Surrogate-model predictions

Compound & Theory & Remark & Result \\
\hline
P4/nmm PbBrF(001) on F-43m GaAs(110) & estimated r2SCAN+rVV10 & - & interface separation energy 0.2 J/m2 \\
Ti (10$\bar{1}$1)/hexagonal NbN (10$\bar{1}$0) & estimated r2SCAN+rVV10 & - & interface separation energy 4.6 J/m2 \\
K$_{3}$Sb (10$\bar{1}$0)/HfS$_{2}$ (0001) & estimated r2SCAN+rVV10 & - & interface separation energy 0.5 J/m2 \\
tetragonal SrWO4(112)/rhombohedral BaSnF6(10-10) interface & estimated r2SCAN+rVV10 & - & interface separation energy 0.7 J/m2 \\
Ti$_{5}$Te$_{4}$ (110)/InSbS$_{3}$ (001) & estimated r2SCAN+rVV10 & this method failed a lab check: work of separation & interface separation energy 0.5 J/m2 \\
Hf$_{5}$Si$_{3}$ (10$\bar{1}$0)/YP (100) & estimated r2SCAN+rVV10 & - & interface separation energy 2.3 J/m2 \\
Zr$_{2}$N$_{2}$S (0001)/Ag$_{2}$GeS$_{3}$ (100) & estimated r2SCAN+rVV10 & - & interface separation energy 0.5 J/m2 \\
TbMg (110)/PrHg (100) & estimated r2SCAN+rVV10 & - & interface separation energy 2 J/m2 \\
Nb$_{2}$AlC (0001)/NdAlO$_{3}$ (10$\bar{1}$4) & estimated r2SCAN+rVV10 & this method failed a lab check: work of separation & interface separation energy 2.4 J/m2 \\
Ba$_{2}$NF (01$\bar{1}$2)/Si (111) & estimated r2SCAN+rVV10 & - & interface separation energy 1 J/m2 \\
Ba$_{2}$PCl (0001)/trigonal SiO$_{2}$ (10$\bar{1}$0) & estimated r2SCAN+rVV10 & - & interface separation energy 1.5 J/m2 \\
N-terminated MoN (11$\bar{2}$0) (δ-MoN structure)/CuAu (101) interface & estimated r2SCAN+rVV10 & this method has passed no lab check, and failed one on pairs that react & work of interfacial separation per unit area 1.6 J/m2 \\